Surrogate-model predictions

Compound  Method  Remark  Work of separation [J/m²]
Fm-3m PtSn2(110) on Fd-3m NdPt2(110)  ML-r2SCAN+rVV10  -  2.24
bcc V(100) grown on orthorhombic BaI2(100)  ML-r2SCAN+rVV10  this method failed a lab check: work of separation  0.62